Machine-learning estimates, not calculations

1. I4/mcm Zr2Si(101) on Pnma Ir2Si(001): surrogate r²SCAN+rVV10 ideal work of separation 5 J/m^2